Approximate values from a learned model for possibly hypothetical materials:

ML-r2SCAN+rVV10 run on hexagonal SnTeS [#186] finished: formation energy from the elements = -0.3 eV/atom
ML-r²SCAN run on monoclinic BeGaSiN₃(100) [#4] finished: surface energy γ = 1.9 J/m2
ML-r²SCAN run on hexagonal SrPtMn [#174] finished: Drude plasma frequency = 2.6 eV
ML-r2SCAN+rVV10 with HSE06 band edges run on rhombohedral LaAlO₃(101̄4) contacted by cubic Ir₃Ge₇(110) (remark: this method failed a lab check) finished: barrier height ΦBn = 1.6 eV
ML-HSE06 run on monoclinic Bi₁₄O₁₆(SeO₄)₅ [#5], point defect Oᵢ (remark: further charges may be stable) finished: donor level (1+/0) above Ev = 0.9 eV
ML-r²SCAN run on Sr2LaPt4Zn3 [P-4m2] finished: estimated band gap Eg = 0.0 eV
ML-r2SCAN+rVV10 run on triclinic C₂₆H₂₇PO₄ [#1] finished: effective mass of electrons = 9 m_e
ML-r2SCAN+rVV10 with HSE06 band edges run on monoclinic TiS₃(001)/tetragonal BaTiO₃(110) heterojunction, coincidence cell 4 finished: valence band offset Ev(TiS₃) − Ev(BaTiO₃) = 1.0 eV